# A fitted model's guesses for real and hypothetical materials

ML-r2SCAN+U+rVV10 run on BrCrO4Sn2 (space group P3) finished: volume dependence of the magnetic moment, ∂ln m/∂ln V = 0.06
ML-DFT-r2SCAN run on MnThWSe4 (space group Cm) finished: volume dependence of the magnetic moment, ∂ln m/∂ln V = 0.28
ML-DFT-r2SCAN run on CoDy4Ga12 (space group Im-3m) (remark: 4f moments left out) finished: volume dependence of the magnetic moment, ∂ln m/∂ln V = 4.36
ML-r2SCAN+U+rVV10 run on Cl9Fe2Zr (space group C2/m) finished: volume dependence of the magnetic moment, ∂ln m/∂ln V = 0.05